Properties predicted by machine learning (not simulated directly)

crystal; space group; case; theory; result
Al2MgTe4; I-4; temperature: 300; ML-DFT-r2SCAN; average LTC at room temperature excluding isotope scattering, from r2SCAN Boltzmann transport calculations 5.1 W/mK
AgGdS2; P41212; at T = 300 K; ML-DFT-r2SCAN; isotopically pure lattice thermal conductivity 1.05 W/mK
Ba2Ca3C2N6; C2221; temperature: 300; ML-DFT-r2SCAN; average LTC at room temperature excluding isotope scattering, from r2SCAN Boltzmann transport calculations 1.50 W/mK
RuSrTeO6; P42nm; at T = 300 K; ML-DFT-r2SCAN; isotopically pure lattice thermal conductivity 6.0 W/mK
Cr2CaSrO8; I-4m2; at T = 300 K; ML-DFT-r2SCAN; isotopically pure lattice thermal conductivity 2.58 W/mK
LaSO4Cl; P21/c; at T = 300 K; ML-DFT-r2SCAN; isotopically pure lattice thermal conductivity 1.07 W/mK
AlSc5Lu6O18; P21; at T = 300 K; ML-DFT-r2SCAN; isotopically pure lattice thermal conductivity 5.1 W/mK
Mo3Zn3HfSe8O6; P21/c; temperature: 300; ML-r2SCAN+rVV10; average LTC at room temperature excluding isotope scattering, from r2SCAN Boltzmann transport calculations 3.00 W/mK
LaLi2NaAs2; P-3m1; temperature: 300; ML-r2SCAN+rVV10; average LTC at room temperature excluding isotope scattering, from r2SCAN Boltzmann transport calculations 3.3 W/mK
MgAl2GeO6; C2/c; at 300 K; ML-DFT-r2SCAN; isotopically pure lattice thermal conductivity 8.7 W/mK
OsRb3H7; P42/mnm; temperature: 300; ML-r2SCAN+rVV10; average LTC at room temperature excluding isotope scattering, from r2SCAN Boltzmann transport calculations 1.74 W/mK
Sr3Se2O6I2; C2; at T = 300 K; ML-DFT-r2SCAN; isotopically pure lattice thermal conductivity 0.71 W/mK
Ba3In2P4O16; P21/c; at T = 300 K; ML-DFT-r2SCAN; isotopically pure lattice thermal conductivity 1.19 W/mK
Sm2O5C; Pbcn; at T = 300 K; ML-DFT-r2SCAN; isotopically pure lattice thermal conductivity 2.87 W/mK
AlGaP8Se11; P21/m; -; ML-r2SCAN+D4; average LTC at room temperature excluding isotope scattering, from r2SCAN Boltzmann transport calculations 0.73 W/mK
Cs2Se2; C2/m; at 300 K; ML-r2SCAN+rVV10; isotopically pure lattice thermal conductivity 0.54 W/mK